{"compound": "BaSr2GaO4F", "space_group": "I4/mcm, #140", "system": "Ni replacing Ga (NiGa)", "method": "ML-DD-RSH-CAM", "remark": "further charges may be stable", "transition level above valence band (0/-1) [eV]": 3.36}
{"compound": "Y3AlO6", "space_group": "Cmc21, #36", "system": "native Y interstitial (Y(i))", "method": "ML-r²SCAN with HSE06 band edges", "remark": "further charges may be stable", "transition level above valence band (0/-1) [eV]": 5.53}
{"compound": "InN", "space_group": "Fm-3m", "system": "S on N's site", "method": "ML-r²SCAN with HSE06 band edges", "remark": "further charges may be stable", "transition level above valence band (0/-1) [eV]": 1.39}
{"compound": "Lu2Ti4O11", "space_group": "C2/c, #15", "system": "Mg replacing Lu (MgLu)", "method": "ML-DD-RSH-CAM", "remark": "further charges may be stable", "transition level above valence band (0/-1) [eV]": 1.84}
{"compound": "In2CrF5", "space_group": "C2/c", "system": "P on Cr's site", "method": "ML-r²SCAN+rVV10 with HSE06 band edges", "remark": "further charges may be stable", "transition level above valence band (0/-1) [eV]": 1.65}
{"compound": "(NH4)2S5", "space_group": "P21/c, #14", "system": "H vacancy (VH)", "method": "ML-HSE06 hybrid DFT", "remark": "further charges may be stable", "transition level above valence band (0/-1) [eV]": 1.35}
{"compound": "C23H27N3O3S", "space_group": "P1", "system": "As on S's site", "method": "ML-HSE06 hybrid DFT", "remark": "further charges may be stable", "transition level above valence band (0/-1) [eV]": 2.35}
{"compound": "SrBi2O4", "space_group": "C2/m", "system": "Mg on Bi's site", "method": "ML-HSE06 hybrid DFT", "remark": "further charges may be stable", "transition level above valence band (0/-1) [eV]": 0.92}
{"compound": "CuScS2", "space_group": "P3m1, #156", "system": "Mg replacing Sc (MgSc)", "method": "ML-r²SCAN with HSE06 band edges", "remark": "further charges may be stable", "transition level above valence band (0/-1) [eV]": 0.02}
{"compound": "ZnGaON", "space_group": "Pca21, #29", "system": "As replacing N (AsN)", "method": "ML-r²SCAN with HSE06 band edges", "remark": "further charges may be stable", "transition level above valence band (0/-1) [eV]": 3.21}
{"compound": "Ge4Te3Se", "space_group": "R3m", "system": "N on Te's site", "method": "ML-r²SCAN+rVV10 with HSE06 band edges", "remark": "further charges may be stable", "transition level above valence band (0/-1) [eV]": 0.00}
{"compound": "AlN (aluminum nitride)", "space_group": "P63mc, #186", "system": "Mg replacing Al (MgAl)", "method": "ML-DD-RSH-CAM", "remark": "further charges may be stable", "transition level above valence band (0/-1) [eV]": 1.44}
{"compound": "ZnGeAsP", "space_group": "Cc, #9", "system": "Te replacing As (TeAs)", "method": "ML-HSE06 hybrid DFT", "remark": "further charges may be stable", "transition level above valence band (0/-1) [eV]": 1.54}
{"compound": "chalcopyrite silver aluminum telluride", "system": "Te antisite on the Al site (TeAl)", "method": "ML-HSE06 hybrid DFT", "remark": "further charges may be stable", "transition level above valence band (0/-1) [eV]": 0.96}
{"compound": "C5H7N3O2", "space_group": "P-1, #2", "system": "Pt replacing N (PtN)", "method": "ML-r²SCAN with HSE06 band edges", "remark": "further charges may be stable", "transition level above valence band (0/-1) [eV]": 2.84}
{"compound": "AgAsTeO6", "space_group": "P-31c, #163", "system": "As antisite on the Te site (AsTe)", "method": "ML-r²SCAN with HSE06 band edges", "remark": "further charges may be stable", "transition level above valence band (0/-1) [eV]": 0.68}
{"compound": "ZnAl2SnO6", "space_group": "Cm", "system": "interstitial Zn", "method": "ML-DD-RSH-CAM", "remark": "further charges may be stable", "transition level above valence band (0/-1) [eV]": 6.00}
{"compound": "Y3ScO6", "space_group": "Ia-3, #206", "system": "Mg replacing Sc (MgSc)", "method": "ML-HSE06 hybrid DFT", "remark": "further charges may be stable", "transition level above valence band (0/-1) [eV]": 0.69}
{"compound": "NaBiTeS", "space_group": "R3m, #160", "system": "Bi vacancy (VBi)", "method": "ML-r²SCAN+rVV10 with HSE06 band edges", "remark": "further charges may be stable", "transition level above valence band (0/-1) [eV]": 0.42}
{"compound": "SrAlSiO4F", "space_group": "C2/c, #15", "system": "O antisite on the F site (OF)", "method": "ML-r²SCAN with HSE06 band edges", "remark": "further charges may be stable", "transition level above valence band (0/-1) [eV]": 1.85}
{"compound": "Ba2SnO4 (barium orthostannate)", "space_group": "Pbam, #55", "system": "Al replacing Sn (AlSn)", "method": "ML-r²SCAN with HSE06 band edges", "remark": "further charges may be stable", "transition level above valence band (0/-1) [eV]": 1.38}
{"compound": "Ca2GeSiN4", "space_group": "I-4, #82", "system": "Sb replacing Ge (SbGe)", "method": "ML-HSE06 hybrid DFT", "remark": "further charges may be stable", "transition level above valence band (0/-1) [eV]": 3.39}
{"compound": "LiBaB3S6", "space_group": "Cc, #9", "system": "Cr replacing Li (CrLi)", "method": "ML-r²SCAN with HSE06 band edges", "remark": "further charges may be stable", "transition level above valence band (0/-1) [eV]": 3.31}
{"compound": "HgZn(CO3)F2", "space_group": "P63/m", "system": "O vacancy", "method": "ML-DD-RSH-CAM", "remark": "further charges may be stable", "transition level above valence band (0/-1) [eV]": 5.68}
{"compound": "CsKSnF6", "space_group": "P312, #149", "system": "native F interstitial (F(i))", "method": "ML-r²SCAN with HSE06 band edges", "remark": "further charges may be stable", "transition level above valence band (0/-1) [eV]": 3.05}
{"compound": "NiCdSi2P4", "space_group": "I-4, #82", "system": "P vacancy (VP)", "method": "ML-HSE06 hybrid DFT", "remark": "further charges may be stable", "transition level above valence band (0/-1) [eV]": 0.73}
{"compound": "Cs2LaNbCl2O12", "space_group": "P-1, #2", "system": "Fe replacing Nb (FeNb)", "method": "ML-DD-RSH-CAM", "remark": "further charges may be stable", "transition level above valence band (0/-1) [eV]": 2.90}
{"compound": "Mg3Ga2P4", "space_group": "I-42m, #121", "system": "Li replacing Mg (LiMg)", "method": "ML-DD-RSH-CAM", "remark": "further charges may be stable", "transition level above valence band (0/-1) [eV]": 0.17}
{"compound": "Mg4CoFe10O20", "space_group": "C2/c, #15", "system": "O vacancy (VO)", "method": "ML-r²SCAN with HSE06 band edges", "remark": "further charges may be stable", "transition level above valence band (0/-1) [eV]": 2.66}
{"compound": "Tl2Ge3Bi3Au3Se10", "space_group": "Cmc21", "system": "As on Se's site", "method": "ML-HSE06 hybrid DFT", "remark": "further charges may be stable", "transition level above valence band (0/-1) [eV]": 0.10}
{"compound": "CsTlTe", "space_group": "Pnma, #62", "system": "Te vacancy (VTe)", "method": "ML-HSE06 hybrid DFT", "remark": "further charges may be stable", "transition level above valence band (0/-1) [eV]": 1.67}
{"compound": "Mg3WN4", "space_group": "Pmn21, #31", "system": "Nb replacing W (NbW)", "method": "ML-r²SCAN with HSE06 band edges", "remark": "further charges may be stable", "transition level above valence band (0/-1) [eV]": 0.86}